Crystal; Symmetry; System; Functional; Cutoff frequency for 90% of the phonon heat transport [1/cm]
SrZrPt2O7; C2, no. 5; 300 K; ML-r2SCAN; 156